Learned estimates of DFT results for materials that may not exist (not simulated directly)

stack with a mixed oxide of phosphorus (75%) and strontium (25%) between amorphous SiO2 and amorphous HfO2 by ML-r2SCAN (remark: a learned potential made the glass; this method failed a lab check; the HfO2 is largely crystalline) -> threshold-voltage change (ΔVTH) -0.615 V
Al11Si3Ge (P-1) by ML-r2SCAN -> compression modulus 85 GPa
crystalline RuTi on amorphous ZrO2 by ML-r2SCAN (remark: a learned potential made the glass; this method failed a lab check) -> gate electrode EWF 3.83 eV
amorphous Co36Si31Ta23Ti10 oxide by ML-r2SCAN (remark: a learned potential made the glass) -> static relative permittivity εr 10.5
Li2ThAs2 (P-3m1) by ML-HSE06 -> estimated bandgap energy 1.57 eV
film of rhombohedral KPrO2(0001) on orthorhombic BaTiO3(100) by ML-r2SCAN+rVV10 with HSE06 band edges (remark: 4f levels left out) -> VBO (film − the substrate) 2.18 eV
monolayer InSe on TiTe2 by ML-r2SCAN+rVV10 with HSE06 band edges (remark: this method failed a lab check) -> Schottky barrier to the conduction band 0.92 eV
intermetallic Ta4MoFe (P4/mmm, tetragonal) by ML-r2SCAN -> free-carrier plasma frequency 5.10 eV
71.8ZrO2–25.6Al2O3–2.6Nb2O5 glass (mol%) by ML-r2SCAN with HSE06's shift (remark: a learned potential made the glass; this method failed a lab check) -> estimated Tauc-plot optical bandgap 4.86 eV
fluorite-type PtIn2(110)/rhombohedral NaInSe2(01-12) by ML-r2SCAN+rVV10 with HSE06 band edges (remark: this method failed a lab check) -> Schottky barrier to the conduction band 0.17 eV
scandium iron carbide ScFe26C27 (Fm-3m, cubic) by ML-r2SCAN -> shear modulus of elasticity 153 GPa
Cu3Au(111)/PtSi(111) interface by ML-r2SCAN+rVV10 (remark: this method failed a lab check) -> interfacial work of separation 2.63 J/m²